Crystal & Symmetry & Method & Width of hyperbolic range [eV] \\
\hline
Ti2Sc3GeN2 & No. 191 & ML-r2SCAN+rVV10 & 0.00 \\
BaLaAl8NiRh & P-1 & ML-r2SCAN meta-GGA & 0.00 \\